Surrogate-model predictions

formula; theory; work of separation [J/m²]
cubic RhSi (110) covered by orthorhombic SrSn (111); ML-predicted r²SCAN+rVV10; 1.64